Neural-network predictions (not first-principles results).

With ML-r2SCAN, we obtain for amorphous Ni69Si17Ta14 oxide (remark: a learned potential made the glass) a static relative permittivity of 11.3.
Calculations on melt-quenched amorphous Hf<sub>18</sub>Ta<sub>14.1</sub>O<sub>61.1</sub>N<sub>6.8</sub> with ML-r2SCAN (remark: a learned potential made the glass) yield a static relative permittivity of 20.4.